Q: What does ML-r²SCAN give for Pt2TiZr (Cm, monoclinic)?
A: The width of the energy range where the principal components of Re ε differ in sign is 0.000 eV.

Task: estimate the ML-r²SCAN result for O6Sn2SrZn (Pmn2_1, orthorhombic).
Answer: maximum thin-film energy harvesting figure of merit 1.93 GPa

Task: estimate the ML-r²SCAN result for CuMoNi2 (P4_2/n, tetragonal).
Answer: ρλ 9.2 ×10⁻¹⁶ Ω m²

Q: What does ML-r²SCAN give for Zn4In2N (I41/amd)?
A: The vibrational Helmholtz free energy at 200 K is 0.6 meV/atom.

Q: What does ML-r²SCAN give for Ga3Ir2Sr4 (C2/m, monoclinic)?
A: The reflectivity (633 nm) is 52.2 %.

Task: estimate the ML-r2SCAN+U result for MnO16W3Y5 (P-1, triclinic).
Answer: DFT+SOC formation energy -3.12 eV/atom

Q: What does ML-r²SCAN give for BiTeZr (P4/nmm, tetragonal)?
A: The absorptive part of the interband relative permittivity at 3 eV is 14.8.

Q: What does ML-r2SCAN+rVV10 give for Al2BaS6Si (C2/c, monoclinic)?
A: The estimated V(dE_g/dV) is 1.84 eV.